| crystal | space group | functional | result |
|---|---|---|---|
| Mg3Nb2Ti | C2/m | ML-r²SCAN, quasi-harmonic to first order | mean linear thermal expansion at 300 K by r2SCAN 11.7 10⁻⁶/K |
| Zn2CdTe3Pd3O18 | C2/m | ML-r²SCAN | electronic permittivity 5.67 |